Approximate values from a learned model (not first-principles results)

[ML-DFT (r2SCAN)] cubic Mg₈P₆Sr (space group Ia3̄, #206): r2SCAN electronic dielectric constant = 6.89
[ML-DFT (r2SCAN)] Be8SiAs4O20 (space group P21): r2SCAN electronic dielectric constant = 2.86
[ML-r2SCAN and r2SCAN+rVV10] CdInGaSe4 (space group I-4): high-frequency dielectric constant ε∞ = 6.67
[ML-DFT (r2SCAN)] Na16Bi2OsO16 (space group R3): r2SCAN electronic dielectric constant = 3.85
[ML-DFT (r2SCAN)] cubic HfMgO₁₂Si₃Sr₃ (space group Ia3̄, #206): r2SCAN electronic dielectric constant = 3.12
[ML-DFT (r2SCAN)] monoclinic Ag₁₆Cd₈S₃₂Si₇Zr (space group Cm, #8): r2SCAN electronic dielectric constant = 6.01
[ML-DFT (r2SCAN)] ScAl3Bi2Se9 (space group I-4): r2SCAN electronic dielectric constant = 7.53
[ML-DFT (r2SCAN)] Ba3Ga2TiO8 (space group P-3m1): r2SCAN electronic dielectric constant = 4.21
[ML-r2SCANh] Ba6Gd2Te3O18 (space group Immm): high-frequency dielectric constant ε∞ = 3.69
[ML-r2SCANh] orthorhombic Ge₂Nb₄O₁₄Pt (space group Pmmm, #47): high-frequency dielectric constant ε∞ = 6.29
[ML-DFT (r2SCAN)] triclinic Gd₃O₂₃Y₁₃ (space group P1, #1): r2SCAN electronic dielectric constant = 4.44
[ML-hybrid DFT (HSE06)] monoclinic Ba₄H₁₅KLi₂Ru₂ (space group Cm, #8): high-frequency dielectric constant ε∞ = 3.97
[ML-hybrid DFT (HSE06)] hexagonal BMoO₃ (space group P6₃22, #182): high-frequency dielectric constant ε∞ = 4.24
[ML-DFT (r2SCAN)] monoclinic As₃GaMgSi (space group Cm, #8): r2SCAN electronic dielectric constant = 9.8
[ML-r2SCAN and HSE06] monoclinic CdIrNd₂O₆ (space group P2₁/c, #14): high-frequency dielectric constant ε∞ = 5.12
[ML-DFT (r2SCAN)] triclinic Cu₂F₆Hg₃S₂Sr₂ (space group P1̄, #2): r2SCAN electronic dielectric constant = 5.09
[ML-hybrid DFT (HSE06)] monoclinic Ga₁₂O₁₇S (space group Cm, #8): high-frequency dielectric constant ε∞ = 3.63
[ML-DFT (r2SCAN)] LiNbGaN3 (space group C2/c): r2SCAN electronic dielectric constant = 7.48
[ML-r2SCAN+U and HSE06] BaInMoF6 (space group P-3): high-frequency dielectric constant ε∞ = 2.87
[ML-DFT (r2SCAN)] MnInO3 (space group R3m): r2SCAN electronic dielectric constant = 5.86
[ML-PBE0] triclinic Ba₃F₃₂Sc₈Sr (space group P1, #1): high-frequency dielectric constant ε∞ = 2.27
[ML-DFT (r2SCAN)] rhombohedral As₅Ga₂In₃Mg₅Se₅ (space group R3m, #160): r2SCAN electronic dielectric constant = 7.59
[ML-DFT (r2SCAN)] monoclinic Nb₃O₈Pd (space group P2₁/c, #14): high-frequency dielectric constant ε∞ = 8.8
[ML-DFT (r2SCAN)] monoclinic CsMoO₆V (space group Cc, #9): r2SCAN electronic dielectric constant = 4.59
[ML-hybrid DFT (HSE06)] tetragonal Na₂S₂Sr (space group I4/mmm, #139): high-frequency dielectric constant ε∞ = 3.78
[ML-hybrid DFT (HSE06)] triclinic CO₇Ta₂ (space group P1̄, #2): high-frequency dielectric constant ε∞ = 3.87
[ML-DFT (r2SCAN)] orthorhombic K₄Se₄Sn (space group Pnma, #62): r2SCAN electronic dielectric constant = 3.79
[ML-DFT (r2SCAN)] ThVTe2Se (space group R3m): r2SCAN electronic dielectric constant = 10.1
[ML-r2SCAN and r2SCAN+rVV10] Cs2Y2MgBeSe6 (space group P1): high-frequency dielectric constant ε∞ = 4.81
[ML-hybrid DFT (HSE06)] tetragonal H₄Lu₂O₂Sr (space group I4/mmm, #139): high-frequency dielectric constant ε∞ = 4.32
[ML-DFT (r2SCAN)] orthorhombic BO₄SbSn (space group Pnma, #62): high-frequency dielectric constant ε∞ = 4.38
[ML-DFT (r2SCAN)] rhombohedral Al₄As₄CdS (space group R3m, #160): high-frequency dielectric constant ε∞ = 7.68